Machine-learning estimates for real and hypothetical materials (not calculations)

[ML-hybrid DFT (HSE06)] cesium barium aluminum fluoride CsBa2Al2F11 [I4/mmm]: high-frequency dielectric constant = 2.09
[an ML model of a learned potential] amorphous Si0.6Al0.34Y0.06O0.92N0.59: volumetric mass density = 2.95 g/cc
[ML-DFT (r2SCAN)] TiCoGe [Pnma]: bulk resistivity at room temperature = 101 micro-ohm cm
[ML-r2SCAN+rVV10 with HSE06 band edges] Ta(110) on Zr-ended CaZrO3(010) (orthorhombic perovskite structure): φ_Bn = 1.68 eV
[ML-r2SCAN+rVV10] Mg3(TiO4)2·8H2O [C2/m]: bulk elastic modulus = 50.3 GPa
[ML-DFT (r2SCAN)] Sc3YIr8 intermetallic [R3m], interchange of one Sc atom and one Y atom, charge: 0: ΔE for site exchange of a nearby atom pair = -0.16 eV
[ML-DFT (r2SCAN)] KGaP4O12 [C2/m]: total (electronic + ionic) dielectric constant = 5.91
[ML-DFT (r2SCAN)] MgPd2 intermetallic [Immm] (remark: without LO-TO splitting): maximum zone-center phonon frequency (no LO-TO splitting) = 262 1/cm
[ML-DFT (r2SCAN)] lanthanum palladium silicide La2Pd2Si [Immm]: plasma energy = 2.45 eV
[ML-r2SCAN+rVV10] body-centered cubic Na(100)/tetragonal CrO2(110) interface (remark: this method failed a lab check): work of separation W_sep = 2.59 J/m²
[ML-DFT (r2SCAN)] lanthanum magnesium germanide La12MgGe5 [Immm]: bulk elastic modulus = 40.7 GPa
[ML-hybrid DFT (HSE06)] barium strontium copper sulfide BaSrCu2S3 [P-1]: high-frequency dielectric constant = 5.67
[ML-DFT (r2SCAN)] amorphous Nb2O5–ZrO2–SiO2 (65.3 mol% Nb2O5, 28.1 mol% ZrO2, 6.6 mol% SiO2) (remark: a learned potential made the glass): static dielectric constant = 22.0
[ML-r2SCAN with HSE06 band edges] film of ZrBi on 3C-SiC(001) (remark: this method failed a lab check): φ_Bn = 0.32 eV
[ML-r2SCAN+rVV10 with HSE06 band edges] SiRh3(110) (Imma) with a MgAgAs-type HoAuSn(110) overlayer (remark: 4f levels left out): valence band offset (HoAuSn relative to SiRh3) = 1.06 eV
[ML-DFT (r2SCAN)] TiV2Ni5 [Cm], (110) surface: surface energy σ = 2.56 J/m²